Within ML-r²SCAN+rVV10, ordered Ba0.8Ca0.2Te (R-3m, rhombohedral) is found to have a first-moment Debye temperature of 171 K.

Within ML-r²SCAN+U, Be3Mn4Ge3O12W (P-43n) is found to have a first-moment Debye temperature of 772 K.

Within ML-r²SCAN+rVV10, RbSH (Imm2) is found to have a first-moment Debye temperature of 846 K.

barium bismuth silver sulfide (BaBiAgS3) (C2/m, monoclinic) was studied in ML-r²SCAN+rVV10, where its first-moment Debye temperature equals 255 K.